Estimated by a model fitted to DFT

According to surrogate r²SCAN+rVV10, a TaSi₂(101̄0)/CaZnF₄(101) stack (remark: this method failed a lab check: work of separation) has an interfacial work of separation of 1.68 J/m^2.
According to surrogate r²SCAN+rVV10, an AlTi₄N₃(0001)/Ru₂B₃(101̄1) stack has an interfacial work of separation of 5.86 J/m^2.
According to surrogate r²SCAN+rVV10, a PtAl(100)/FePd(001) stack has an interfacial work of separation of 3.65 J/m^2.
At the surrogate r²SCAN+rVV10 level, Pm-3m YPd3(110) on Im-3m Nb(111) shows an interfacial work of separation of 4.22 J/m^2.